Machine-learning estimates, not calculations

With surrogate r2SCAN+rVV10, we obtain for an YGa₂ (101̄1) (P6/mmm)/Pt₂Si (101) (I4/mmm) stack a work of separation (WoS) of 2.57 J/m2. With surrogate r2SCAN+rVV10, we obtain for an AlB₂ (101̄1) (P6/mmm)/Ti₅Si₃ (101̄0) (P6₃/mcm) stack a work of separation (WoS) of 3.74 J/m2. With surrogate r2SCAN+rVV10, we obtain for a Ta₂Se₃ (101̄) (P2₁/m)/TaRuSb (110) (F4̄3m) stack (remark: this method failed a lab check: work of separation) a work of separation (WoS) of 1.15 J/m2. Calculations on a NbRh₃ (110) (Pm3̄m)/TmAu (110) (Pm3̄m) stack with surrogate r2SCAN+rVV10 yield a work of separation (WoS) of 3.81 J/m2. With surrogate r2SCAN+rVV10, we obtain for a LaPt₂ (110) (Fd3̄m)/CaZrO₃ (100) (Pnma) stack (remark: this method failed a lab check: work of separation) a work of separation (WoS) of 1.77 J/m2. Calculations on an Al (110) (Fm3̄m)/Tm (0001) (P6₃/mmc) stack with surrogate r2SCAN+rVV10 yield a work of separation (WoS) of 2.71 J/m2. Calculations on a Bi (0001) (R3̄m)/Mg₃Sb₂ (101̄1) (P3̄m1) stack with surrogate r2SCAN+rVV10 (remark: this method failed a lab check: work of separation) yield a work of separation (WoS) of 0.46 J/m2. With surrogate r2SCAN+rVV10, we obtain for P63/mmc PtSb(10-10) on Fm-3m HfC(100) a work of separation (WoS) of 1.11 J/m2. With surrogate r2SCAN+rVV10, we obtain for a Sb₂TeSe₂ (0001) (R3m)/InP (111)B (F4̄3m) stack a work of separation (WoS) of 0.34 J/m2. Calculations on a MgPd (100) (Pm3̄m)/Zr₅Te₄ (110) (I4/m) stack with surrogate r2SCAN+rVV10 yield a work of separation (WoS) of 1.93 J/m2. With surrogate r2SCAN+rVV10, we obtain for Cmce KO(110) on P-3m1 SnS2(0001) a work of separation (WoS) of 0.53 J/m2. With surrogate r2SCAN+rVV10, we obtain for a Cr₂AlC (101̄0) (P6₃/mmc)/MgGeAs₂ (110) (I4̄2d) stack (remark: this method failed a lab check: work of separation) a work of separation (WoS) of 1.23 J/m2. Calculations on TaN (112̄0) (ε-TaN type) covered by Pt₃Sn (111) with surrogate r2SCAN+rVV10 (remark: this method has passed no lab check, and failed one on pairs that react) yield an interfacial cleavage energy of 1.46 J/m2. With surrogate r2SCAN+rVV10, we obtain for a PtAl (111) (P2₁3)/PdGa (111) (P2₁3) stack a work of separation (WoS) of 3.74 J/m2. Calculations on a Pr₂O₂S (011̄1) (P3̄m1)/In₄Se₃ (100) (Pnnm) stack with surrogate r2SCAN+rVV10 yield a work of separation (WoS) of 0.73 J/m2. With surrogate r2SCAN+rVV10, we obtain for Pm-3m ThRh3(100) on I4/m Ga2Te5(121) (remark: this method failed a lab check: work of separation) a work of separation (WoS) of 3.09 J/m2. Calculations on a Li (110) (Im3̄m)/Mo₂B (001) (I4/mcm) stack with surrogate r2SCAN+rVV10 yield a work of separation (WoS) of 2.33 J/m2. Calculations on a SrS₂ (112) (I4/mcm)/RbErO₂ (0001) (R3̄m) stack with surrogate r2SCAN+rVV10 yield a work of separation (WoS) of 0.36 J/m2. Calculations on a HfMo₂ (100) (Fd3̄m)/NbIr₃ (100) (Pm3̄m) stack with surrogate r2SCAN+rVV10 yield a work of separation (WoS) of 6.01 J/m2. With surrogate r2SCAN+rVV10, we obtain for a BiGaO₃ (010) (Pcca)/BiNbO₄ (010) (Pnna) stack a work of separation (WoS) of 1.57 J/m2. Calculations on a RuO₂ (110) (P4₂/mnm)/Fe (110) (Im3̄m) stack with surrogate r2SCAN+rVV10 yield a work of separation (WoS) of 3.29 J/m2. Calculations on a Cd₂GeAs₄ (001) (Pnma)/CaWO₄ (001) (I4₁/a) stack with surrogate r2SCAN+rVV10 yield a work of separation (WoS) of 0.46 J/m2. Calculations on a TaSi₂ (101̄0) (P6₄22)/MoB (001) (I4₁/amd) stack with surrogate r2SCAN+rVV10 yield a work of separation (WoS) of 3.5 J/m2. With surrogate r2SCAN+rVV10, we obtain for Fm-3m Ca(110) on Pm-3n Nb3Ge(100) a work of separation (WoS) of 2 J/m2. Calculations on P63/mmc La(0001) on P6222 NbGe2(0001) with surrogate r2SCAN+rVV10 yield a work of separation (WoS) of 2.8 J/m2. Calculations on C2/m CuAl(001) on Fm-3m NaCl(100) with surrogate r2SCAN+rVV10 (remark: this method failed a lab check: work of separation) yield a work of separation (WoS) of 0.48 J/m2. With surrogate r2SCAN+rVV10, we obtain for P63/mmc Cd(10-11) on Pm-3m HfRu(110) a work of separation (WoS) of 2.67 J/m2. With surrogate r2SCAN+rVV10, we obtain for a SrSn (111) (Cmcm)/Co (101̄0) (P6₃/mmc) stack a work of separation (WoS) of 2.19 J/m2. With surrogate r2SCAN+rVV10, we obtain for a NiAl (110) (Pm3̄m)/KAuO₂ (010) (Pmmm) stack (remark: this method failed a lab check: work of separation) a work of separation (WoS) of 0.34 J/m2. With surrogate r2SCAN+rVV10, we obtain for C40-type TaSi₂ (101̄1) covered by Ca (111) (remark: this method has passed no lab check, and failed one on pairs that react) an interfacial cleavage energy of 2.12 J/m2. Calculations on a W (100) (Im3̄m)/Nb (110) (Im3̄m) stack with surrogate r2SCAN+rVV10 yield a work of separation (WoS) of 5.26 J/m2. With surrogate r2SCAN+rVV10, we obtain for a Gd₃BiO₃ (100) (C2/m)/SrZnF₄ (001) (I4₁/a) stack a work of separation (WoS) of 1.2 J/m2.